Estimates, from a fitted model

# ML-estimated work function [electron volts]; ML-estimated formation enthalpy [eV atom⁻¹]; ML-estimated Debye temperature [K]
Hf<sub>0.2</sub>Ta<sub>0.8</sub>B = 4.12, -0.86, 566
Ti<sub>5</sub>S<sub>9</sub> = 5.78, -1.47, 350
CuTe0.75Se0.25 = 5.06, -0.16, 188
Lu<sub>5</sub>BiS<sub>9</sub> = 4.55, -1.85, 247
GeH<sub>5</sub>CBr<sub>3</sub>N<sub>2</sub> = 5.03, -0.42, 180
InSiTe = 4.67, -0.27, 198
GdHf5.5Zr0.7 = 3.71, -0.09, 221
HoK3Cl6 = 4.02, -2.43, 197
TlGd<sub>0.4</sub>Sb<sub>0.6</sub>Te<sub>2</sub> = 4.50, -0.57, 155
CH<sub>6</sub>NSnAl<sub>3</sub> (#7) = 4.83, -0.26, 382
Ni0.99Pd0.01 = 5.12, -0.01, 462
Mo<sub>2.4</sub>Ti<sub>0.6</sub>Si = 4.45, -0.46, 549
GeO = 5.52, -1.41, 380
Er<sub>3</sub>Nb = 3.27, -0.03, 183
V3O = 3.90, -1.10, 519
MgBi2O4 = 4.99, -1.73, 273
Sr0.21La0.79B6 = 2.53, -0.51, 761
CsCo<sub>2</sub>P<sub>2</sub> = 1.59, -0.61, 301
LaV<sub>6</sub> = 3.45, 0.07, 295
CsFe2As1.8Bi0.2 = 1.61, -0.36, 240
YNi<sub>6</sub> = 4.42, -0.30, 409
Hf1.96Zr0.04Si = 3.64, -0.79, 355
Pr<sub>5</sub>Re<sub>2</sub>O<sub>12</sub> = 3.75, -3.09, 381
EuAgGe = 3.34, -0.58, 217